Estimated by a model fitted to DFT

diamond-cubic Ge, Te on Ge's site next to interstitial C by ML-predicted HSE06 -> binding energy with pair and constituents neutral 1.29 eV
α-Al2O3, one F atom in place of a host O atom in the first coordination shell of one Ni atom in an interstitial position by ML-HSE06 -> binding energy of the pair in charge state -3 1.53 eV
β-Ga2O3, Li interstitial as a nearest neighbour of substitutional Na on the Ga site by ML-estimated HSE06 -> pair binding energy for a Fermi level at mid-gap 1.28 eV
C (Fd-3m), complex of chlorine replacing a carbon atom and germanium in place of one carbon atom by surrogate HSE06 -> charge-neutral pair binding energy 0.55 eV
monoclinic HfO2 (P21/c), single W atom replacing Hf immediately neighbouring Re at a site normally held by Hf by surrogate HSE06 -> pair binding energy at total charge +1 0.12 eV
hafnon, HfSiO4, Sr replacing a Hf atom next to interstitial Mn by ML-estimated HSE06 -> binding energy when E_F lies at the conduction band's bottom -0.69 eV
wurtzite GaN, extra, interstitial Be atom paired with a Ga atom at an interstitial site by surrogate HSE06 -> pair binding energy at total charge +2 0.09 eV
sphalerite ZnSe, nearest-neighbour configuration of C at a site normally held by Se and substitutional In on the Zn site by ML-predicted HSE06 -> binding energy (positive if they attract) (C_Se(0) + In_Zn(+1) → C_Se–In_Zn(+1)) 0.36 eV
zinc-blende ZnS, Ga on S's site next to interstitial K by ML-estimated HSE06 -> pair binding energy at total charge 0 0.84 eV
zincblende Si0.5Ge0.5, complex of Ge-site vanadium and an interstitial F atom, an ordered alloy by ML-HSE06 hybrid DFT -> E_bind (positive if bound) for (vanadium_Ge-F_i)′′ from vanadium_Ge′ + F_i′ 0.1 eV
diamond cubic Si (Fd-3m), interstitial Fe next to interstitial vanadium (V, which isn't a vacancy) by ML-estimated hybrid DFT (HSE06) -> binding energy (positive if they attract) (between neutral defects) 0.74 eV
alpha-quartz SiO2 (P3221), interstitial N beside Ge replacing a Si atom by surrogate HSE06 -> charge-neutral pair binding energy 0.12 eV